Learned estimates of DFT results (not first-principles results)

[an ML model of an independent-particle absorption spectrum (r2SCAN, shifted to HSE06's gap)] NiCdInTe3 [Cc, no. 9]: Δn(589 nm) = 0.52